Machine-learning estimates, not calculations

Crystal  Symmetry  Case  Functional  Remark  Result
quartz (silica)  #154  interstitial hydrogen adjacent to interstitial potassium (H(i)–K(i))  estimated HSE06 hybrid DFT  -  binding energy of the complex (positive means attraction) for H(i)′ + K(i)• -> (H(i)–K(i))× 1.84 eV
m-hafnium oxide  -  substitutional arsenic on the hafnium site adjacent to a missing oxygen atom (AsHf–VO)  ML-predicted HSE06 hybrid DFT  -  binding energy of the complex (positive means attraction) for As(Hf)• + v(O)•• -> (As(Hf)–v(O))••• 0.3 eV
monoclinic gallium oxide  -  substitutional molybdenum on the gallium site adjacent to substitutional sulfur on the oxygen site (MoGa–SO)  ML-HSE06 hybrid DFT  shallow levels aren't counted  (+/0) CTL above the VBM 3.06 eV
h-BN  P63/mmc  Al on B's site next to S on N's site  ML-HSE06 hybrid DFT  shallow levels aren't counted  (+/0) CTL above the VBM 3.66 eV